Task: estimate the ML model of a dielectric-dependent hybrid+SOC result for the SrSnO$_3$/YInO$_3$ interface on BaSn$_{0.5}$Ti$_{0.5}$O$_3$(001) (remark: this method failed a lab check).
Answer: electron barrier from SrSnO$_3$ into YInO$_3$ 1.23 eV

Task: estimate the ML model of a dielectric-dependent hybrid+SOC result for β-In0.25Ga1.75O3/β-In0.5Ga1.5O3 on β-AlIn0.5Ga0.5O3(−201) (remark: this method failed a lab check).
Answer: electron barrier from β-In$_{0.25}$Ga$_{1.75}$O$_3$ into β-In$_{0.5}$Ga$_{1.5}$O$_3$ -0.07 eV